Machine-learning estimates, not calculations

{"compound": "monoclinic hafnium oxide", "system": "nearest-neighbor Si(Hf)–B(Hf) pair", "method": "surrogate DFT-HSE06", "E_bind (> 0 is attractive) for Fermi level at the host's own trapped hole's level [eV]": 0.89}
{"compound": "4H-silicon carbide", "space_group": "P6_3mc", "system": "nearest-neighbor C(i)–Ti(C) pair", "method": "estimated DFT-HSE06", "E_bind (> 0 is attractive) for neutral pair from neutral constituents [eV]": 1.3}